Estimates for ideal, clean interfaces

1. rhombohedral KLaTe<sub>2</sub> (0001) deposited on tetragonal Pr<sub>2</sub>O<sub>2</sub>Te (103): ML-predicted r²SCAN+rVV10 work of separation 0.31 J m⁻²
2. hcp Lu (10-10) deposited on fcc Au (110): ML-predicted r²SCAN+rVV10 work of separation 4.07 J m⁻²
3. Im-3m Cs(110) on I4/mmm Hf3Te2(001): ML-predicted r²SCAN+rVV10 work of separation 0.56 J m⁻²
4. cubic YPt<sub>3</sub> (111) deposited on cubic ZrIr<sub>3</sub> (111): ML-predicted r²SCAN+rVV10 work of separation 4.61 J m⁻²